crystal & space group & functional & energy offset ΔE to the next same-spin valence band [eV] \\
\hline
Rb2MgNp2Se6 & C2/m & ML-r2SCAN+rVV10 & 0.003 \\
Sr3Cr2(SO3)6 & R-3c & ML-r2SCAN+U & 0.003 \\
ZnCr2(SeO3)4 & Pc & ML-r2SCAN+U & 0.009 \\
Cs6Mn3SiSn2Se4S8 & P-1 & ML-r2SCAN+rVV10 & 0.014 \\
NiBr2 & Pbcn & ML-r2SCAN meta-GGA & 0.003 \\
Rb2Na4Gd6Te9S3 & C2/c & ML-r2SCAN+rVV10 & 0.022 \\
CsSr2GdSn12O16 & P3 & ML-r2SCAN meta-GGA & 0.072 \\
Ba4MgMo3O12 & Immm & ML-r2SCAN+U & 0.028 \\
Mn3Fe12Rh14O40 & P2_1 & ML-r2SCAN+U & 0.006 \\
RaRe4InO7 & P2_1 & ML-r2SCAN+U & 0.015 \\
In2NpB2O7 & C2/c & ML-r2SCAN meta-GGA & 0.013 \\
LiMn4InO8 & P2_1/c & ML-r2SCAN+U & 0.019 \\
Co2Hg3P6TeO24 & P1 & ML-r2SCAN+U & 0.127 \\
MgVNbO6 & P21/c & ML-r2SCAN meta-GGA & 0.004 \\
Ba2SmCu2TaO8 & I4/mcm & ML-r2SCAN meta-GGA & 0.000 \\
BaLaCuTaO6 & Pmma & ML-r2SCAN meta-GGA & 0.002 \\
Sr2CaPu2ThCl18 & P4_2/n & ML-r2SCAN+rVV10 & 0.009 \\
Ca2YVO6 & P2_1/c & ML-r2SCAN meta-GGA & 0.000 \\
MgMnCl4 & R-3m & ML-r2SCAN+U+rVV10 & 0.010 \\
Ca3Ce3Tl2AgBr18 & P-42m & ML-r2SCAN+rVV10 & 0.009 \\
Rb3UF7 & Cm & ML-r2SCAN+U & 0.014 \\
KTlFeCl6 & P-31c & ML-r2SCAN+rVV10 & 0.001 \\
Li2MnF6 & R3 & ML-r2SCAN+U & 0.013 \\
Rb10V5Cr3Mo2F30 & P2_1/m & ML-r2SCAN+U & 0.008 \\